Rough figures, taken from calculations and perturbed at random

| crystal | space group | case | functional | result |
|---|---|---|---|---|
| o-HfO2 | Pca21 | nearest-neighbor pair of N substituting for O and La substituting for Hf | approximate HSE06 | location of ε(+1/0) above the valence band edge 1.75 eV |
| zinc-blende SiC | - | oxygen in place of one carbon atom beside carbon on the silicon site | approximate HSE06 | binding energy associated with C_Si(0) + O_C(+2) → C_Si–O_C(+2) 1.71 eV |